Surrogate-model predictions for materials that may not exist:

## HgGa2S2 (R-3m)
ML-r2SCAN+rVV10 results
bulk modulus: 29.4 GPa